Estimates for ideal, clean interfaces

When the W₅Si₃(101) (I4/mcm)/Mg₂PN₃(100) (Cmc2₁) interface is calculated with ML-predicted r2SCAN+rVV10 (remark: this method failed a lab check: work of separation), the work of separation is 2.03 J/m².

We ran ML-predicted r2SCAN+rVV10 on the PrH₂(111) (Fm3̄m)/Ni₃Sn₄(201̄) (C2/m) interface and found that its work of separation is 1.81 J/m².

We ran ML-predicted r2SCAN+rVV10 on the HfW₂(111) (Fd3̄m)/LaRh₂(111) (Fd3̄m) interface and found that its work of separation is 5.05 J/m².

When the Nb₃B₂(110) (P4/mbm)/TmIn₃(110) (Pm3̄m) interface is calculated with ML-predicted r2SCAN+rVV10, the work of separation is 3.26 J/m².